ML-DD-RSH-CAM predicts that Be vacancy in Be2AlO2N (Cmc21) (remark: further charges may be stable) has a (0/−1) defect level above the top of the valence band of 2.55 eV. ML-r2SCAN+rVV10 with HSE06 band edges predicts that Li on Zn's site in Zn5Te4S (Imm2) (remark: further charges may be stable) has a (0/−1) defect level above the top of the valence band of 0.03 eV. ML-HSE predicts that Sb on Ge's site in Ru2Ge3 (Pbcn) (remark: further charges may be stable) has a (0/−1) defect level above the top of the valence band of 0.81 eV. ML-DD-RSH-CAM predicts that a substitutional N impurity at the O site in baghdadite (Ca$_3$ZrSi$_2$O$_9$) (remark: further charges may be stable) has a (0/−1) defect level above the top of the valence band of 3.62 eV. ML-HSE predicts that a substitutional N impurity at the O site in Ba$_3$Te$_2$O$_9$ (P6$_3$/mmc) (remark: further charges may be stable) has a (0/−1) defect level above the top of the valence band of 2.24 eV. ML-r2SCAN with HSE06 band edges predicts that a substitutional N impurity at the O site in hexagonal perovskite Ba$_3$MgSb$_2$O$_9$ (remark: further charges may be stable) has a (0/−1) defect level above the top of the valence band of 2.11 eV. ML-HSE predicts that a substitutional Si impurity at the Al site in InAlTe$_3$ (Cc) (remark: further charges may be stable) has a (0/−1) defect level above the top of the valence band of 1.29 eV. ML-HSE gives the P vacancy in NeP$_2$ (P$\bar{3}$m1) (remark: further charges may be stable) a (0/−1) defect level above the top of the valence band of 1.10 eV. ML-HSE gives Al on Zr's site in CaZr4(PO4)6 (P2) (remark: further charges may be stable) a (0/−1) defect level above the top of the valence band of 0.95 eV. ML-r2SCAN with HSE06 band edges predicts that the Cu vacancy in NaCu$_2$AcF$_8$ (I422) (remark: further charges may be stable) has a (0/−1) defect level above the top of the valence band of 2.67 eV. ML-r2SCAN with HSE06 band edges predicts that a substitutional Ca impurity at the Sr site in SrLaMgAsO$_6$ (Pc) (remark: further charges may be stable) has a (0/−1) defect level above the top of the valence band of 4.87 eV. ML-HSE gives a substitutional N impurity at the Sb site in Mg$_2$BiSbO$_6$ (P2$_1$/c) (remark: further charges may be stable) a (0/−1) defect level above the top of the valence band of 1.69 eV. ML-r2SCAN+rVV10 with HSE06 band edges gives V on Bi's site in Cs3Bi2Br9 (P-3m1) (remark: further charges may be stable) a (0/−1) defect level above the top of the valence band of 2.15 eV. ML-HSE gives a substitutional C impurity at the O site in Mg$_2$(BO$_3$)F (Pnma) (remark: further charges may be stable) a (0/−1) defect level above the top of the valence band of 3.33 eV. ML-DD-RSH-CAM gives a substitutional Si impurity at the Al site in Sr$_3$Al$_2$As$_4$ (C2/c) (remark: further charges may be stable) a (0/−1) defect level above the top of the valence band of 1.65 eV. ML-DD-RSH-CAM gives a H interstitial in Bi$_7$Nb$_3$O$_{18}$ (P1) (remark: further charges may be stable) a (0/−1) defect level above the top of the valence band of 3.70 eV. ML-HSE gives a substitutional Sn impurity at the In site in InGa$_2$Sb$_3$ (Cc) (remark: further charges may be stable) a (0/−1) defect level above the top of the valence band of 0.92 eV. ML-DD-RSH-CAM predicts that a H interstitial in PdGeS$_3$ (C2/m) (remark: further charges may be stable) has a (0/−1) defect level above the top of the valence band of 2.32 eV. ML-HSE predicts that a substitutional Sb impurity at the Se site in HfSe$_3$ (P2$_1$/m) (remark: further charges may be stable) has a (0/−1) defect level above the top of the valence band of 0.71 eV. ML-r2SCAN with HSE06 band edges gives a substitutional Gd impurity at the Na site in Cs$_2$NaScF$_6$ (Fm$\bar{3}$m) (remark: further charges may be stable; 4f levels left out) a (0/−1) defect level above the top of the valence band of 8.32 eV. ML-r2SCAN+rVV10 with HSE06 band edges predicts that Li on Cd's site in CdGaSbSe (R3m) (remark: further charges may be stable) has a (0/−1) defect level above the top of the valence band of 0.02 eV. ML-r2SCAN with HSE06 band edges predicts that Zn on Al's site in GaAl3N4 (Pm) (remark: further charges may be stable) has a (0/−1) defect level above the top of the valence band of 1.06 eV. ML-r2SCAN with HSE06 band edges predicts that Ni on Fe's site in Fe2O3 (C2/m) (remark: further charges may be stable) has a (0/−1) defect level above the top of the valence band of 1.36 eV. ML-r2SCAN with HSE06 band edges gives a substitutional Sb impurity at the Te site in KBa$_2$AlTe$_4$ (Pnma) (remark: further charges may be stable) a (0/−1) defect level above the top of the valence band of 1.06 eV.